| Formula | Theory | Remark | Result |
|---|---|---|---|
| (Al2O3)0.336(HfO2)0.601(La2O3)0.063 glass | ML-r2SCAN+rVV10 | a learned potential made the glass | Young's modulus 140 GPa |
| Ga9Sb9Se82 glass (at.%) | ML-HSE06 | a learned potential made the glass | predicted gap without tail states 1.70 eV |